# Approximate values from a learned model for known or invented materials

| formula | space group | method | me* (∥ ab) [m_0] |
|---|---|---|---|
| Tl2HgBe2F8 | R-3m | ML-r²SCAN+rVV10 | 1.60 |
| rhombohedral CsSeO₄ | R3̄, #148 | ML-r²SCAN | 9.4 |
| trigonal K₂CaInBiCl₈ | P3̄1c, #163 | ML-r²SCAN+rVV10 | 1.32 |
| rhombohedral Cd₃GeCl₈ | R3̄m, #166 | ML-r²SCAN+rVV10 | 0.42 |
| rhombohedral Na₄La₃SbS₈ | R3̄m, #166 | ML-r²SCAN+rVV10 | 0.68 |
| tetragonal CsPdPSe₄ | I4/mcm, #140 | ML-r²SCAN+rVV10 | 0.85 |
| trigonal FrPaBr₆ | P3̄1m, #162 | ML-r²SCAN+rVV10 | 37 |
| rhombohedral YCd₂Sc₃Te₈ | R3̄m, #166 | ML-r²SCAN+rVV10 | 0.289 |
| zircon-type NbBO₄ | - | ML-r²SCAN | 4.0 |
| trigonal K₃YTa₂O₈ | P3̄m1, #164 | ML-r²SCAN | 0.53 |
| hexagonal NaMg₄Fe₂H₁₃ | P6₃/mmc, #194 | ML-r²SCAN | 1.11 |
| LiK4Mn2H13 | P63/mmc | ML-r²SCAN | 3.2 |
| tetragonal NaBiCu₂F₈ | I422, #97 | ML-r²SCAN | 21.5 |
| RbTl2UCl6 | R3 | ML-r²SCAN+U | 2.18 |
| rhombohedral YInO₃ | R3̄, #148 | ML-r²SCAN | 0.39 |
| CsV(SO4)2 | P-3 | ML-r²SCAN+U | 5.9 |
| rhombohedral Ba₂Sr(SbO₄)₂ | R3̄m, #166 | ML-r²SCAN | 0.43 |
| tetragonal Rb₂SBr₄ | I4/mmm, #139 | ML-r²SCAN+rVV10 | 0.49 |
| trigonal CsNaZrBr₆ | P3̄1c, #163 | ML-r²SCAN+rVV10 | 10.9 |
| rhombohedral NaLiCl₃ | R3, #146 | ML-r²SCAN+rVV10 | 10.1 |
| PtHSCl | R3m | ML-r²SCAN+rVV10 | 0.57 |
| tetragonal MgSiAs₂ | I4̄2d, #122 | ML-r²SCAN | 0.33 |
| tetragonal Zr₃Rh₄Sb₄ | I4̄2m, #121 | ML-r²SCAN | 0.99 |
| tetragonal SrLa₂Se₄ | I4̄2d, #122 | ML-r²SCAN+rVV10 | 0.73 |